Estimates, from a fitted model

For each compound: ML-estimated band gap [eV]; ML-estimated bulk modulus B [GPa]; ML-estimated shear modulus μ [gigapascals]; ML-estimated Debye temperature Θ_D [K]; ML-estimated formation enthalpy [eV/atom]
Si(SeO3)2 = 5.75 39 32.6 390 -1.6
CdBr1.88I0.12 = 4.31 21 9.8 150 -1.1
Cr4GaAgTe8 = 0.27 52 19.8 180 -0.38
Sb2O0.06Se2.94 = 1.14 30 14.4 180 -0.27
NaBSe2 = 2.78 21 8.5 190 -0.63
As0.03Te0.97 = 0.39 21 14.5 150 0.00
Ag0.598Cu0.052Bi0.45I2 = 1.55 15 7.1 110 -0.36
Ag2SiSe3 = 1.86 47 13.5 180 -0.34
CoRh2Se4 (Fd-3m, #227) = 0.43 90 36.6 260 -0.44
Rb2AgBiI0.29Cl5.71 = 2.60 26 8.8 160 -1.4
KH0.74Cl0.26 = 4.97 16 10.4 280 -0.8
Zn0.99Ba0.01Se = 2.70 62 27.6 270 -0.9
K3Nd0.97La0.03I6 = 3.48 11 5.7 120 -1.7
Be0.5Zn0.5S = 4.36 90 46.7 460 -1.1
Al0.54Ga0.46As = 2.07 75 43.7 360 -0.52
Fe2SO2 = 1.30 90 39.6 380 -1.2
Li2IrN3 = 0.86 120 85 470 -0.29
Ba0.99Sn0.01In2Se4 = 2.57 29 16.2 180 -1.2
Al2C7N2Cl10O5 = 4.59 9 5.4 200 -0.9
TlP2Cl3O13 = 4.82 19 11.0 230 -0.75
Ge0.97Sb0.03 = 0.64 67 43.0 340 0.01
BAs0.9N0.1 = 1.43 150 119 650 -0.12
Ca3SiSe = 1.05 43 24.8 340 -1.2
Gd4FeAs2Se10 = 0.97 57 25.4 220 -1.3